Q: What does ML-r2SCAN+rVV10 with HSE06 band edges give for CsO(011) (Immm) on Ta3N5(001) (Cmcm), lattice match 2?
A: The valence offset (film less substrate) is 0.82 eV.

Q: What does ML-r2SCAN+rVV10 with HSE06 band edges give for SrTiO3(110) (Pm-3m) on BaSnO3(110) (Pm-3m)?
A: The valence offset (film less substrate) is 0.43 eV.

Q: What does ML-r2SCAN+rVV10 with HSE06 band edges give for Ba5Ta4O15(0001) (P-3m1) on La2Pd2O5(100) (P42/m)?
A: The valence offset (film less substrate) is -1.60 eV.

Task: estimate the ML-r2SCAN+rVV10 with HSE06 band edges result for P21/c La2SiO5(100) on P2/c ScNbO4(110).
Answer: valence offset (film less substrate) 0.33 eV

Q: What does ML-r2SCAN+rVV10 with HSE06 band edges give for I-42d MgGeP2(001) on P42/nmc ZrO2(001)?
A: The valence offset (film less substrate) is 3.64 eV.

Task: estimate the ML-r2SCAN+rVV10 with HSE06 band edges result for Fm-3m PbS(100) on P43212 Cu2S(101).
Answer: valence offset (film less substrate) 0.28 eV

Task: estimate the ML-r2SCAN+rVV10 with HSE06 band edges result for LaRhO3(001) (Pnma) on Si3N4(10-10) (P31c).
Answer: valence offset (film less substrate) -0.28 eV

Q: What does ML-r2SCAN+rVV10 with HSE06 band edges give for FeSe2(010) (Pnnm) on Ca4Sb2O(001) (I4/mmm)?
A: The valence offset (film less substrate) is -0.33 eV.

Q: What does ML-r2SCAN+rVV10 with HSE06 band edges give for HfO2(110) (Pca21) on MoSe2(0001) (P63/mmc), lattice match 2?
A: The valence offset (film less substrate) is -1.64 eV.

Task: estimate the ML-r2SCAN+rVV10 with HSE06 band edges result for I-42m Cu2CdSnTe4(001) on P-3m1 CaZn2As2(0001).
Answer: valence offset (film less substrate) -0.41 eV

Q: What does ML-r2SCAN+rVV10 with HSE06 band edges give for F-43m BeTe(110) on R-3c LaAlO3(11-20)?
A: The valence offset (film less substrate) is 3.73 eV.

Task: estimate the ML-r2SCAN+rVV10 with HSE06 band edges result for F-43m CdTe(110) on C2/c Nb2O5(001).
Answer: valence offset (film less substrate) 3.11 eV